Neural-network predictions (not first-principles results):

Within ML-r2SCAN with HSE06 band edges, a RhGe/ZnO(000-1) Schottky junction (remark: this method failed a lab check) is found to have an n-type SBH of 0.06 eV.

hexagonal WSe2(0001)/cubic Cu3TaS4(110) was studied in ML-r2SCAN+rVV10 (remark: this method failed a lab check), where its separation work equals 0.42 J/m².